Estimates for ideal, clean interfaces

Q: What does ML-estimated r²SCAN+rVV10 give for the orthorhombic InPO4(011)/tetragonal Cu2ZnSnS4(100) interface?
A: The W_sep is 1.21 J/m2.

Task: estimate the ML-estimated r²SCAN+rVV10 result for the tetragonal Nb3Si(100)/rhombohedral PdCoO2(01-15) interface.
Answer: W_sep 4.23 J/m2

Q: What does ML-estimated r²SCAN+rVV10 give for the cubic Ti3AlN(111)/tetragonal TaO2(101) interface?
A: The W_sep is 3.68 J/m2.

Q: What does ML-estimated r²SCAN+rVV10 give for the rhombohedral LaCuO2(01-12)/monoclinic GdTaO4(11-1) interface?
A: The W_sep is 1.3 J/m2.

Q: What does ML-estimated r²SCAN+rVV10 give for P-4m2 CdZnTe2(001) [zincblende (100)] on F-43m ZnTe(100)?
A: The W_sep is 0.68 J/m2.

Task: estimate the ML-estimated r²SCAN+rVV10 result for Mg-ended KMgF3(001) with a Pt(001) overlayer (remark: this method failed a lab check: a work of adhesion's change between two substrates).
Answer: W_sep 0.55 J/m2

Q: What does ML-estimated r²SCAN+rVV10 give for the cubic ScRh3(110)/tetragonal In(110) interface?
A: The W_sep is 3.32 J/m2.

Q: What does ML-estimated r²SCAN+rVV10 give for the cubic YB12(110)/tetragonal CoSn2(101) interface?
A: The W_sep is 2.25 J/m2.

Task: estimate the ML-estimated r²SCAN+rVV10 result for the W(110) (Pm-3n)/hexagonal C(0001) interface.
Answer: W_sep 0.93 J/m2

Q: What does ML-estimated r²SCAN+rVV10 give for P63/mmc Ta4AlC3(0001) on P63mc CdSe(0001)A (remark: this method failed a lab check: work of separation)?
A: The W_sep is 2.71 J/m2.

Q: What does ML-estimated r²SCAN+rVV10 give for the tetragonal Ta3B2(100)/cubic Sc3InN(110) interface?
A: The W_sep is 3.35 J/m2.

Task: estimate the ML-estimated r²SCAN+rVV10 result for P63mc Ru7B3(0001) on Fm-3m LiI(111) (remark: this method failed a lab check: work of separation).
Answer: W_sep 1.26 J/m2

Q: What does ML-estimated r²SCAN+rVV10 give for the rhombohedral PtCoO2(01-12)/tetragonal Co2B(101) interface?
A: The W_sep is 2.97 J/m2.

Q: What does ML-estimated r²SCAN+rVV10 give for the orthorhombic Cr3C2(100)/cubic Si(110) interface (remark: this method failed a lab check: work of separation)?
A: The W_sep is 3.5 J/m2.

Task: estimate the ML-estimated r²SCAN+rVV10 result for the cubic TiIr3(100)/tetragonal ZnSnP2(110) interface (remark: this method failed a lab check: work of separation).
Answer: W_sep 3.69 J/m2

Task: estimate the ML-estimated r²SCAN+rVV10 result for the orthorhombic NiB(010)/cubic LuIr2(110) interface.
Answer: W_sep 3.72 J/m2

Q: What does ML-estimated r²SCAN+rVV10 give for the orthorhombic KO(110)/cubic RuTe2(100) interface?
A: The W_sep is 0.55 J/m2.

Task: estimate the ML-estimated r²SCAN+rVV10 result for the tetragonal MoO2(100)/hexagonal NbSi2(10-10) interface.
Answer: W_sep 2.38 J/m2

Q: What does ML-estimated r²SCAN+rVV10 give for the hexagonal MnAs(10-10)/hexagonal YGa2(10-11) interface?
A: The W_sep is 1.62 J/m2.

Task: estimate the ML-estimated r²SCAN+rVV10 result for the hexagonal Ru(10-10)/tetragonal TaRu(111) interface.
Answer: W_sep 5.27 J/m2

Q: What does ML-estimated r²SCAN+rVV10 give for the cubic ZrIr3(100)/cubic Co2FeSi(111) interface?
A: The W_sep is 5.6 J/m2.

Task: estimate the ML-estimated r²SCAN+rVV10 result for the cubic SrO(100)/orthorhombic AlInN2(010) [wurtzite (10-10)] interface.
Answer: W_sep 1.05 J/m2

Task: estimate the ML-estimated r²SCAN+rVV10 result for the rhombohedral KYS2(0001)/trigonal La2O2S(0001) interface.
Answer: W_sep 0.33 J/m2

Task: estimate the ML-estimated r²SCAN+rVV10 result for the cubic Nb(100)/tetragonal NbGa3(101) interface.
Answer: W_sep 3.94 J/m2